Machine-learning estimates, not calculations

c-Si, Ag_Si-Pd_Si complex by estimated HSE06 → binding energy of the pair in charge state 0 1.58 eV
h-BN in P63/mmc, Si at a site normally held by B adjacent to an interstitial Co atom by ML-predicted HSE06 → energy released by the reaction Si_B(-1) + Co_i(0) → Si_B–Co_i(-1) 1.39 eV
alpha-Ge, Lu on the Ge sublattice next to interstitial Ge by surrogate HSE06 → complex binding energy with E_F at the valence band's top 1.28 eV
anatase TiO2, Ca on Ti's site next to W on Ti's site by ML-estimated HSE06 → complex binding energy, Ca_Ti(-2) + W_Ti(+2) → Ca_Ti–W_Ti(0) 0.51 eV
crystalline InGaZnO4, with Ga and Zn ordered in rows, Al-on-Zn substitution directly beside Si at a site normally held by O by estimated HSE06 → pair binding energy at total charge 0 0.58 eV
monoclinic HfO2 in P21/c, substitutional Zr on the Hf sublattice beside Hf in place of one O atom by surrogate HSE06 → complex binding energy, Hf_O(+6) + Zr_Hf(0) → Hf_O–Zr_Hf(+6) 0.2 eV
monoclinic Ga2O3, Y on Ga's site next to a vacancy of Ga by surrogate HSE06 → energy lowering upon pairing, Y_Ga(0) + v_Ga(-2) → Y_Ga–v_Ga(-2) 0.44 eV
wurtzite AlN, Ga on Al's site next to La on Al's site by surrogate HSE06 → binding energy (positive if they attract) (Fermi level at the valence band's top) 0.05 eV
α-quartz SiO2, nearest-neighbour configuration of Cd substituting for Si and the As-on-Si substitution by ML-predicted HSE06 → binding energy (positive if they attract) (As_Si(+1) + Cd_Si(-1) → As_Si–Cd_Si(0)) 1.56 eV
2H-MoS2, Be_Mo substitutional defect with the F_i defect as its nearest neighbour by ML-estimated HSE06 → binding energy (positive if they attract) (Fermi level at mid-gap) 0.12 eV
zinc-blende InP, As on P's site next to interstitial C by ML-predicted HSE06 → pair binding energy (As_P(0) + C_i(0) → As_P–C_i(0)) 0.35 eV
alpha-Al2O3 in R-3c, In on Al's site next to Si on O's site by ML-HSE06 → pair binding energy at total charge 0 0.56 eV
bixbyite In2O3, extra Co atom between lattice sites in the first coordination shell of one Li atom in place of a host In atom by ML-HSE06 → stabilization energy of the pair in Li_In(-1) + Co_i(+2) → Li_In–Co_i(+1) 3.21 eV
ZrSiO4 in I41/amd, Li on Si's site next to Li on Zr's site by estimated HSE06 → binding energy (positive if they attract) (Li_Si(+1) + Li_Zr(-1) → Li_Si–Li_Zr(0)) 2.14 eV
β-Si3N4, V_N-O_i complex by estimated HSE06 → energy lowering upon pairing, v_N(-1) + O_i(-2) → v_N–O_i(-3) 0.35 eV
C-type Y2O3, nearest-neighbor pair of substitutional zinc on the yttrium sublattice and a calcium atom occupying an yttrium site by estimated HSE06 → binding energy (positive if they attract) (Ca_Y(-1) + Zn_Y(-3) → Ca_Y–Zn_Y(-4)) -0.62 eV
wurtzite ZnO, nearest-neighbour configuration of one N atom in an interstitial position and a single Li interstitial by ML-estimated HSE06 → energy gain upon Li_i(+1) + N_i(+1) → Li_i–N_i(+2) -0.19 eV
litharge-type SnO, one F atom in place of a host O atom in the first coordination shell of Ag substituting for Sn by ML-estimated HSE06 → binding energy at E_F = the valence band's top 0.29 eV
wurtzite GaN, Be_Ga-Co_i pair by estimated HSE06 → stabilization energy of the pair in Be_Ga(0) + Co_i(+2) → Be_Ga–Co_i(+2) 2.09 eV
quartz-type GeO2, Ti_Ge-F_i complex by ML-predicted HSE06 → binding energy, neutral complex from neutral partners 0.46 eV
MgO in Fm-3m, Zr_Mg substitutional defect as a nearest neighbour of Se substituting for O by surrogate HSE06 → binding energy of the pair in charge state +3 -0.76 eV
rhombohedral LAO, pair made of the vanadium interstitial and lanthanum-site silicon by surrogate HSE06 → binding energy (positive if they attract) (Si_La(+1) + vanadium_i(+1) → Si_La–vanadium_i(+2)) 1.57 eV
zinc-blende GaAs, chlorine on the arsenic site next to magnesium substituting for gallium by ML-estimated HSE06 → binding energy (positive if they attract) (Cl_As(+2) + Mg_Ga(-1) → Cl_As–Mg_Ga(+1)) 1.21 eV
monoclinic ZrO2, In_Zr-Ti_Zr complex by surrogate HSE06 → binding energy (Fermi level at the host's own trapped hole's level) 0.02 eV